Within ML-hybrid DFT (HSE06), Al3 Mn3 Pt2 Se18 Sn6 [P4/n] is found to have a predicted energy band gap of 1.0 eV.

Within ML-hybrid DFT (HSE06), Ag1 Al2 Mn1 Sb3 Se1 [R3m] is found to have a predicted energy band gap of 1.1 eV.